Machine-learning estimates for possibly hypothetical materials

| Compound | Method | Remark | Formation energy [eV/atom] |
|---|---|---|---|
| a-La–Si–Hf–Ba–O (27.6 at.% La, 6.2 at.% Si, 2.3 at.% Hf, 2.7 at.% Ba and 61.2 at.% O) | ML-r2SCAN+rVV10 | a learned potential made the glass | -3.60 |
| amorphous Hf51Sc28La21 oxide | ML-r2SCAN+rVV10 | a learned potential made the glass | -3.77 |
| a-Zr–Hf–Ba–O–N (26.4 at.% Zr, 6.7 at.% Hf, 6.3 at.% Ba, 37 at.% O and 23.6 at.% N) | ML-r2SCAN+rVV10 | a learned potential made the glass | -2.80 |
| a-Ge–Al–Ga–Zn–O (17.5 at.% Ge, 12.6 at.% Al, 3.7 at.% Ga, 3.3 at.% Zn and 62.8 at.% O) | ML-r2SCAN+rVV10 | a learned potential made the glass | -2.20 |
| a-YSbTe (atomic ratio Y:Sb:Te = 6:38:56) | ML-r2SCAN+rVV10 | a learned potential made the glass | -0.11 |
| a-GeTeSe (atomic ratio Ge:Te:Se = 12:45:43) | ML-r2SCAN+rVV10 | a learned potential made the glass | 0.00 |
| a-Si–Al–Mg–B–O–N (26.3 at.% Si, 6.5 at.% Al, 5.6 at.% Mg, 4.7 at.% B, 20.5 at.% O and 36.4 at.% N) | ML-r2SCAN+rVV10 | a learned potential made the glass | -1.72 |
| a-NbGeSeS (atomic ratio Nb:Ge:Se:S = 19:15:52:14) | ML-r2SCAN+rVV10 | a learned potential made the glass | -0.45 |
| amorphous Zn36Sb34Sn30 oxide | ML-r2SCAN+rVV10 | a learned potential made the glass | -1.64 |
| a-Si–La–O–N (32.9 at.% Si, 5.4 at.% La, 37.7 at.% O and 24.1 at.% N) | ML-r2SCAN+rVV10 | a learned potential made the glass | -2.27 |
| a-Si–Sr–O–N (24.4 at.% Si, 20.7 at.% Sr, 25.8 at.% O and 29.1 at.% N) | ML-r2SCAN+rVV10 | a learned potential made the glass | -2.14 |
| a-GeSbTe (atomic ratio Ge:Sb:Te = 24:5:71) | ML-r2SCAN+rVV10 | a learned potential made the glass | 0.07 |